Estimated by a model fitted to DFT

Si(Zn) diffusing via V(Zn) [0] in ZnSe (space group F-43m) (zinc-blende) was studied in surrogate r2SCAN, where its activation energy for migration equals 2.01 eV.